Estimates, from a fitted model

Columns: ML-estimated coefficient of thermal conductivity [W/mK]; ML-estimated mean atomic volume [Å³]
MgCuS₂ is 3.5, 19.04
Ca3.7Sm0.3Bi3 is 0.74, 31.8
calcium metaplumbate (CaPbO₃) is 2.8, 13.69
Mn₃NClO₄ is 2.2, 14.19
zinc metagermanate (ZnGeO₃) is 7.2, 10.09
LiTi0.96Nb0.04S2 (R-3m) is 3.8, 15.86
Ru₄Cu₂Ti₃O₁₂ is 3.1, 10.70
Ba₀.₄₁Sr₀.₅₉Cl₂ is 1.1, 29.5
YCa₄Sb₃O₁₀ is 1.8, 16.23
AlRbTe₂ is 1.1, 36.0
AgGa₂NaSe₄ (I-42d) is 0.9, 25.1
PtS₀.₀₆O₁.₉₄ (P4₂/mnm) is 22, 11.15
CdZrS3 is 1.7, 22.2
Zr₀.₈₇Ti₀.₁₃CoSb is 11, 18.41
Li₀.₁₆Ag₀.₈₄AsSe₂ is 0.43, 23.7
DyI₃C₃NClO₁₃ is 1.2, 16.95
K3Bi4Cu3 is 1.7, 30.6
Nd3In5O12 is 5.8, 13.95
DySr₄Na₃B₆O₁₆ is 1.5, 12.51
SmCsF₄ is 1.6, 18.71
Gd₃Mg₀.₅SiS₅.₉₅Se₁.₀₅ is 1.0, 21.7
Ga0.5Al0.5Sb is 18, 28.6
TiF is 5.9, 12.57
Nd₂C₂O₇ is 1.5, 12.26